Machine-learning estimates, not calculations

compound & space group & case & theory & result \\
\hline
monoclinic HfO2 & P21/c & Br on O's site next to interstitial H & ML-predicted HSE06 & binding energy of the complex (positive means attraction) for ($\mathrm{Br_{O}}$-$\mathrm{H_{i}}$) (q = +4) from $\mathrm{Br_{O}}$ (q = +3) + $\mathrm{H_{i}}$ (q = +1) -0.43 eV \\
4H-SiC & - & $\mathrm{Ti_{Si}}$-$\mathrm{C_{i}}$ associate & estimated HSE06 & binding energy of the complex (positive means attraction) for ($\mathrm{Ti_{Si}}$-$\mathrm{C_{i}}$) (q = 0) from $\mathrm{Ti_{Si}}$ (q = 0) + $\mathrm{C_{i}}$ (q = 0) 1.17 eV \\
β-Ga2O3 & C2/m & Mg on Ga's site next to interstitial K & surrogate HSE06 & binding energy of the complex (positive means attraction) for ($\mathrm{Mg_{Ga}}$-$\mathrm{K_{i}}$) (q = +1) from $\mathrm{Mg_{Ga}}$ (q = 0) + $\mathrm{K_{i}}$ (q = +1) 0.34 eV \\
wurtzite GaN & - & $\mathrm{As_{N}}$-$\mathrm{F_{N}}$ associate & surrogate HSE06 & binding energy of the complex (positive means attraction) for neutral defects 0.84 eV \\